Surrogate-model predictions for known or invented materials:

With ML-DFT (r2SCAN), we obtain for Mg₃Pd₆Ga₂ (P6̄) an abs. cross section per particle volume (small sphere in water, 400–700 nm) of 23 μm²/μm³.

Calculations on Sr2Pt9Zn16 (Immm) with ML-DFT (r2SCAN) yield an abs. cross section per particle volume (small sphere in water, 400–700 nm) of 22 μm²/μm³.

Calculations on ordered CaGa₀.₈Al₀.₂ (P4/mmm) with ML-DFT (r2SCAN) yield an abs. cross section per particle volume (small sphere in water, 400–700 nm) of 25 μm²/μm³.

With ML-r2SCAN+rVV10, we obtain for Sb₄As₂Te₃ (C2/m) an abs. cross section per particle volume (small sphere in water, 400–700 nm) of 7.6 μm²/μm³.

Calculations on Hf₂Ba₃ (C2/c) with ML-DFT (r2SCAN) yield an abs. cross section per particle volume (small sphere in water, 400–700 nm) of 22 μm²/μm³.

With ML-DFT (r2SCAN), we obtain for Mg₃Cu₂Ag₃ (Cmcm) an abs. cross section per particle volume (small sphere in water, 400–700 nm) of 20 μm²/μm³.

With ML-DFT (r2SCAN), we obtain for Ta2NbIn3Ir2 (Cmmm) an abs. cross section per particle volume (small sphere in water, 400–700 nm) of 10 μm²/μm³.

Calculations on Ba₂Pt₆GeB (R3̄m) with ML-DFT (r2SCAN) yield an abs. cross section per particle volume (small sphere in water, 400–700 nm) of 18 μm²/μm³.

Calculations on Sc2Au4SnCa (P-3m1) with ML-DFT (r2SCAN) yield an abs. cross section per particle volume (small sphere in water, 400–700 nm) of 19 μm²/μm³.

Calculations on CaY3Pt8 (P3m1) with ML-DFT (r2SCAN) yield an abs. cross section per particle volume (small sphere in water, 400–700 nm) of 14 μm²/μm³.

Calculations on Sc3Au2Zn3 (P-62m) with ML-DFT (r2SCAN) yield an abs. cross section per particle volume (small sphere in water, 400–700 nm) of 22 μm²/μm³.

Calculations on Hf₃Be₃C₅ (R3m) with ML-DFT (r2SCAN) yield an abs. cross section per particle volume (small sphere in water, 400–700 nm) of 17 μm²/μm³.

With ML-DFT (r2SCAN), we obtain for WGe₂Au (P4/mmm) an abs. cross section per particle volume (small sphere in water, 400–700 nm) of 10 μm²/μm³.

Calculations on UCoC₂ (P2/m) with ML-DFT (r2SCAN) yield an abs. cross section per particle volume (small sphere in water, 400–700 nm) of 14 μm²/μm³.

Calculations on Gd₃Pt₂Sn₄ (C2/m) with ML-DFT (r2SCAN) yield an abs. cross section per particle volume (small sphere in water, 400–700 nm) of 14 μm²/μm³.

With ML-DFT (r2SCAN), we obtain for YbSiIn₅ (P4/mmm) an abs. cross section per particle volume (small sphere in water, 400–700 nm) of 10 μm²/μm³.